Rough figures, taken from calculations and perturbed at random

When the magnesium-vacancy pair (Mg_Hf–V_O) in o-hafnium(IV) oxide (space group Pca2_1) is calculated with approximate HSE06, the transition level above valence band (-2/-4) is 5.31 eV.
When the scandium-strontium pair (Sc_Hf–Sr_Hf) in ordered Hf0.5Zr0.5O2 (space group Pc) (ordered alloy) is calculated with approximate HSE06, the transition level above valence band (-1/-3) is 1.49 eV.
We ran approximate HSE06 on the carbon-sulfur pair (C_N–S_N) in wurtzite aluminium nitride (space group P6_3mc) and found that its transition level above valence band (+2/+1) is 0.41 eV.
We ran approximate HSE06 on N on O's site next to Sr on Zr's site in monoclinic ZrO2 (space group P21/c) (remark: N_O–Sr_Zr(0) has rearranged away from the named sites; the host may rearrange around N_O–Sr_Zr(0)) and found that its transition level above valence band (0/-1) is 2.77 eV.